compound; symmetry; method; imaginary part of the interband dielectric function at 3 eV
AgNb₂S₄; #6; ML-r2SCAN+rVV10; 9.8
Sr₂Mg₆Al; #12; ML-DFT-r2SCAN; 6.09
Y₆BiAs₃S₂; #12; ML-DFT-r2SCAN; 8.4
Li₃Cr₃Mo₄S₁₆; #164; ML-DFT-r2SCAN; 9.7